Estimates for ideal, clean interfaces

Fm$\bar{3}$m ZrB$_{12}$(100)/F$\bar{4}$3m BeSe(100) interface
functional: ML-estimated r2SCAN+rVV10
remark: this method failed a lab check: work of separation
work of separation: 1.75 J/m²

I4/mcm CuAl$_2$(101)/Cmcm CaAg(001) interface
functional: ML-estimated r2SCAN+rVV10
work of separation: 1.93 J/m²

Pm-3m Ti3AlN(110) on P3121 BaZnO2(01-12)
functional: ML-estimated r2SCAN+rVV10
remark: this method failed a lab check: work of separation
work of separation: 2.82 J/m²

I41/amd YSi2(001) on Fm-3m Pd(110)
functional: ML-estimated r2SCAN+rVV10
work of separation: 4.51 J/m²

Pnma Co2Si(100) on Pm-3m NdCd(110)
functional: ML-estimated r2SCAN+rVV10
work of separation: 3.67 J/m²

I4/mcm Co2B(101) on Fm-3m TaC(100)
functional: ML-estimated r2SCAN+rVV10
work of separation: 3.49 J/m²

R$\bar{3}$c LaAlO$_3$(10$\bar{1}$4)/Fd$\bar{3}$m Ca$_2$Ta$_2$O$_7$(110) interface
functional: ML-estimated r2SCAN+rVV10
work of separation: 1 J/m²

I4$_1$md NbAs(103)/Pm$\bar{3}$m LaZn(110) interface
functional: ML-estimated r2SCAN+rVV10
work of separation: 2.18 J/m²

Pm$\bar{3}$m Ni$_3$Si(110)/Cmcm CsCuO(100) interface
functional: ML-estimated r2SCAN+rVV10
remark: this method failed a lab check: work of separation
work of separation: 1.67 J/m²

Fd$\bar{3}$m YIr$_2$(110)/Fm$\bar{3}$m Na$_2$Se(110) interface
functional: ML-estimated r2SCAN+rVV10
remark: this method failed a lab check: work of separation
work of separation: 1.33 J/m²

Cmcm Zr$_3$AlN(001)/I4/mmm Y$_2$BiO$_2$(101) interface
functional: ML-estimated r2SCAN+rVV10
work of separation: 1.85 J/m²

Fm$\bar{3}$m Pt(110)/P2$_1$/m PbTi$_3$O$_7$(100) interface
functional: ML-estimated r2SCAN+rVV10
remark: this method failed a lab check: work of separation
work of separation: 1.06 J/m²

Pnma PtSi(101)/P$\bar{4}$2$_1$m BaS$_3$(100) interface
functional: ML-estimated r2SCAN+rVV10
remark: this method failed a lab check: work of separation
work of separation: 1.04 J/m²

P6$_3$/mmc Nd(0001)/P4$_2$/nmc Nb$_4$O$_5$(100) interface
functional: ML-estimated r2SCAN+rVV10
work of separation: 3.05 J/m²

I4/mmm Sr$_2$TiO$_4$(001)/P$\bar{4}$m2 HgCdTe$_2$(100) [zincblende (110)] interface
functional: ML-estimated r2SCAN+rVV10
work of separation: 0.4 J/m²

Os(0001)/N-terminated Ta$_2$N($\bar{1}$2$\bar{1}$1) (ε-Fe2N type)
functional: ML-estimated r2SCAN+rVV10
remark: this method has passed no lab check, and failed one on pairs that react
work of separation: 4.45 J/m²

Fm-3m NiSi2(110) on R-3c Cr2O3(01-12)
functional: ML-estimated r2SCAN+rVV10
remark: this method failed a lab check: work of separation
work of separation: 1.42 J/m²

P-3m1 HfTe2(0001) on P63/m Ti3Se4(10-10)
functional: ML-estimated r2SCAN+rVV10
work of separation: 0.8 J/m²

P4/nmm BaHfN$_2$(001)/P2$_1$ HfZrO$_4$(001) [ferroelectric hafnia (100)] interface
functional: ML-estimated r2SCAN+rVV10
work of separation: 0.85 J/m²

Fm-3m Pt(110) on C2/m Y2Si2O7(110)
functional: ML-estimated r2SCAN+rVV10
remark: this method failed a lab check: work of separation
work of separation: 1.4 J/m²

P$\bar{6}$2m TaN(10$\bar{1}$0)/Cmc2$_1$ Gd$_3$GaO$_6$(110) interface
functional: ML-estimated r2SCAN+rVV10
remark: this method failed a lab check: work of separation
work of separation: 2.52 J/m²

P$\bar{6}$m2 WC(10$\bar{1}$0)/I$\bar{4}$2d CuAlTe$_2$(110) interface
functional: ML-estimated r2SCAN+rVV10
remark: this method failed a lab check: work of separation
work of separation: 1.4 J/m²

Pm$\bar{3}$m Ti$_3$InN(110)/P6$_3$/mmc AgAlO$_2$(10$\bar{1}$0) interface
functional: ML-estimated r2SCAN+rVV10
remark: this method failed a lab check: work of separation
work of separation: 3.37 J/m²

Fm$\bar{3}$m NdSe(100)/Fm$\bar{3}$m AgBr(100) interface
functional: ML-estimated r2SCAN+rVV10
remark: this method failed a lab check: work of separation
work of separation: 1.16 J/m²